Machine-learning estimates, not calculations

Crystal & Functional & Remark & Result \\
\hline
Fe(110) coating on VSi-terminated V$_{3}$Si(001) & ML-predicted r2SCAN+rVV10 & this method has passed no lab check, and failed one on pairs that react & reversible work per unit area to separate the interface into two free surfaces 4.7 J/m^2 \\
film of cubic ThNiSn(100) on cubic NaBr(100) & ML-predicted r2SCAN+rVV10 & - & work per unit area to separate the interface into two free surfaces 0.43 J/m^2 \\